{"compound": "Zr(0001) deposited on MgB-ended MgB₂(101̄4) (aluminium diboride structure)", "method": "ML-r2SCAN+rVV10", "remark": "this method failed a lab check", "interfacial work of separation [J/m^2]": 3.31}
{"compound": "orthorhombic Zr₁₂Mn₅Fe₁₁Mo₂", "space_group": "No. 60", "system": "Fe_Zr–Zr_Fe double antisite, charge: 0", "method": "ML-DFT (r2SCAN)", "energy required to interchange two atoms on nearby lattice sites [eV]": 1.34}